At the ML model of a dielectric-dependent hybrid+SOC level, the junction between β-AlGaO3 and β-Al0.75In0.5Ga0.75O3 on β-Al0.5Ga1.5O3(001) (remark: this method failed a lab check) shows an electron barrier from the first layer into the second layer of -0.94 eV. According to an ML model of a dielectric-dependent hybrid+SOC, Sr0.5Pb0.5Zr0.75Hf0.25O3/KTa0.25Sb0.75O3 on KTa0.5Nb0.5O3(001) (remark: this method failed a lab check) has an electron barrier from the first layer into the second layer of -2.56 eV. According to an ML model of a dielectric-dependent hybrid+SOC, β-Al0.75Ga1.25O3/β-Al1.5Ga0.5O3 on β-In0.25Ga1.75O3(010) (remark: this method failed a lab check) has an electron barrier from the first layer into the second layer of 0.66 eV. At the ML model of a dielectric-dependent hybrid+SOC level, the junction between PbTiO3 and LaGaO3 on KTaO3(001) (remark: this method failed a lab check) shows an electron barrier from the first layer into the second layer of 2.02 eV. At the ML model of a dielectric-dependent hybrid+SOC level, the junction between β-Ga1.5Al0.5Se3 and β-Ga2O3 on β-Ga2O3(010) (remark: this method failed a lab check) shows an electron barrier from the first layer into the second layer of -0.09 eV. According to an ML model of a dielectric-dependent hybrid+SOC, the junction between β-Ga2O3 and β-Al1.25In0.5Ga0.25O3 on β-AlIn0.5Ga0.5O3(001) (remark: this method failed a lab check) has an electron barrier from the first layer into the second layer of 0.49 eV. According to an ML model of a dielectric-dependent hybrid+SOC, the junction between NaSbO3 and LaY0.25Al0.75O3 on KTaO3(001) (remark: this method failed a lab check) has an electron barrier from the first layer into the second layer of 3.86 eV. According to an ML model of a dielectric-dependent hybrid+SOC, Sr0.5Ca0.5TiO3/NaSbO3 on LaAl0.5Ga0.5O3(001) (remark: this method failed a lab check) has an electron barrier from the first layer into the second layer of -1.07 eV. According to an ML model of a dielectric-dependent hybrid+SOC, the junction between Pb0.5Sr0.5TiO3 and NaSbO3 on KTaO3(001) (remark: this method failed a lab check) has an electron barrier from the first layer into the second layer of -1.46 eV. At the ML model of a dielectric-dependent hybrid+SOC level, SrHfO3/BaTiO3 on PbHfO3(001) (remark: this method failed a lab check) shows an electron barrier from the first layer into the second layer of -2.50 eV. According to an ML model of a dielectric-dependent hybrid+SOC, the junction between β-Ga1.5Al0.5O3 and β-AlGa0.5In0.5O3 on β-Ga2O3(−201) (remark: this method failed a lab check) has an electron barrier from the first layer into the second layer of -0.04 eV. According to an ML model of a dielectric-dependent hybrid+SOC, the junction between NaNbO3 and LaGaO3 on PbTiO3(001) (remark: this method failed a lab check) has an electron barrier from the first layer into the second layer of 2.26 eV. According to an ML model of a dielectric-dependent hybrid+SOC, YGaO3/Ba0.5Ca0.5TiO3 on BaHf0.25Ti0.75O3(001) (remark: this method failed a lab check) has an electron barrier from the first layer into the second layer of -1.85 eV. At the ML model of a dielectric-dependent hybrid+SOC level, the junction between PbZrO3 and BiAlO3 on LSAT(001) (remark: this method failed a lab check) shows an electron barrier from the first layer into the second layer of -0.75 eV. At the ML model of a dielectric-dependent hybrid+SOC level, the junction between KSb0.5Ta0.5O3 and Bi0.5La0.5InO3 on BaTiO3(001) (remark: this method failed a lab check) shows an electron barrier from the first layer into the second layer of 0.26 eV. At the ML model of a dielectric-dependent hybrid+SOC level, the junction between β-Ga1.5Al0.5O3 and β-Ga0.75Al1.25O3 on β-In2O3(001) (remark: this method failed a lab check) shows an electron barrier from the first layer into the second layer of 0.63 eV. At the ML model of a dielectric-dependent hybrid+SOC level, the junction between β-Ga0.75Al1.25O3 and β-In0.25Al0.75GaO3 on β-Al0.25Ga1.75O3(001) (remark: this method failed a lab check) shows an electron barrier from the first layer into the second layer of -0.70 eV. At the ML model of a dielectric-dependent hybrid+SOC level, SrZr0.75Hf0.25O3/KTaO3 on PrScO3(001) (remark: this method failed a lab check) shows an electron barrier from the first layer into the second layer of -1.95 eV. According to an ML model of a dielectric-dependent hybrid+SOC, the junction between BaGe0.25Ti0.75O3 and CaSnO3 on KTa0.75Sb0.25O3(001) (remark: this method failed a lab check) has an electron barrier from the first layer into the second layer of 0.58 eV. At the ML model of a dielectric-dependent hybrid+SOC level, the junction between Ag0.5K0.5NbO3 and CaTi0.5Hf0.5O3 on SrTiO3(001) (remark: this method failed a lab check) shows an electron barrier from the first layer into the second layer of 1.63 eV. At the ML model of a dielectric-dependent hybrid+SOC level, the junction between LaAlO3 and KNbO3 on YAlO3(001) (remark: this method failed a lab check) shows an electron barrier from the first layer into the second layer of -2.70 eV. According to an ML model of a dielectric-dependent hybrid+SOC, β-Al1.25Ga0.75O3/β-Al1.25In0.25Ga0.5O3 on β-Al0.25Ga1.75O3(010) (remark: this method failed a lab check) has an electron barrier from the first layer into the second layer of -0.59 eV. According to an ML model of a dielectric-dependent hybrid+SOC, the junction between Cs0.5Ag0.5TaO3 and LaScO3 on SrTiO3(001) (remark: this method failed a lab check) has an electron barrier from the first layer into the second layer of 2.51 eV. At the ML model of a dielectric-dependent hybrid+SOC level, the junction between Ba0.5Sr0.5Ti0.5Ge0.5O3 and BaTiO3 on SrTiO3(001) (remark: this method failed a lab check) shows an electron barrier from the first layer into the second layer of -1.17 eV.